Within ML-DFT (r2SCAN), Pd6IrS (P4/mmm) is found to have a bulk modulus K of 181 GPa.
Within ML-r2SCAN with HSE06 band edges, a GdSi2/H-terminated diamond (001) Schottky junction (remark: this method failed a lab check; 4f levels left out) is found to have an electron Schottky barrier of 3.89 eV.
Within ML-r2SCAN+rVV10 with HSE06 band edges, Pt(001) on C(111) (diamond structure) is found to have an electron Schottky barrier of 3.97 eV.
Within ML-hybrid DFT (HSE06), AlTeO4 (P21/c) is found to have an ε_inf of 4.14.
Bi2Sn2Te2O3 (P-3m1) was studied in ML-r2SCAN+rVV10, where its ΔE_f equals -0.84 eV/atom.
Fd-3m HfW2(100) on P41212 MgAs4(100), fit 3 was studied in ML-r2SCAN+rVV10 with HSE06 band edges (remark: this method failed a lab check), where its electron Schottky barrier equals 0.77 eV.
Within ML-r2SCAN+rVV10, hexagonal Ti (0001)/cubic Cs2PtCl6 (111) (remark: this method failed a lab check) is found to have a work of separation W_sep of 2.01 J/m^2.
Within ML-hybrid DFT (HSE06), SrMgHf2N4 (Cmcm) is found to have an ε_inf of 6.74.
Within ML-DFT (PBEsol), Sc3Sb (P42/n) is found to have a ρ(300 K) of 169 uOhm cm.
Within ML-r2SCAN+rVV10 with HSE06 band edges, cubic ThO2 (111) covered by cubic LuMg (100) (remark: this method failed a lab check) is found to have an electron Schottky barrier of 1.15 eV.
Within ML-r2SCAN+rVV10, LaNi2In2 (I4/mmm) is found to have a ΔE_f of -0.36 eV/atom.
Within ML-DFT (r2SCAN), Ho2ReH6 (P-6m2) is found to have a ΔE_f of -0.58 eV/atom.
amorphous As30Sb19S51 was studied in ML-r2SCAN+rVV10 (remark: a learned potential made the glass), where its Young's modulus of elasticity equals 17.9 GPa.
YMgN (P-62m) was studied in ML-DFT (r2SCAN), where its ΔE_f equals -1.11 eV/atom.
Im-3m K(100) on Fm-3m Ba2MgWO6(100) was studied in ML-r2SCAN+rVV10 with HSE06 band edges (remark: this method failed a lab check), where its electron Schottky barrier equals 0.20 eV.
SiC (110) (F-43m) covered by cubic Ir (111) was studied in ML-r2SCAN+rVV10 with HSE06 band edges (remark: this method failed a lab check), where its electron Schottky barrier equals 0.81 eV.
Within ML-r2SCAN+rVV10 with HSE06 band edges, orthorhombic AgCu2PS4 (110) covered by B2 PrHg (100) (remark: this method failed a lab check; 4f levels left out) is found to have an electron Schottky barrier of 1.26 eV.
Within ML-DFT (r2SCAN), the SrMg8Zn3Se12(011) surface (P1) is found to have a surface formation energy of 0.47 J/m^2.
The (112) surface of SnMoO4 (I41/amd) was studied in ML-r2SCAN+U+rVV10, where its ionisation energy equals 6.52 eV.
amorphous Al49Zr37Si11Y3 oxynitride with 26% N was studied in ML-DFT (r2SCAN) (remark: a learned potential made the glass), where its DC dielectric constant equals 15.1.
Within ML-DFT (r2SCAN), La2MgN (R-3m) is found to have a shear modulus μ of 19.7 GPa.
Within ML-r2SCAN+rVV10, single-layer ZrSe3/HfN (100) is found to have a rigid work of separation of 2.81 J/m^2.
A neutral N vacancy in Li2PO2N (Cmc21) (N-rich) was studied in ML-r2SCAN+rVV10, where its defect formation enthalpy ΔH_f equals 4.82 eV.
Within ML-r2SCAN+rVV10, ordered Hg0.25Mg0.75Te (P-43m) is found to have a m_e* of 0.174 mₑ.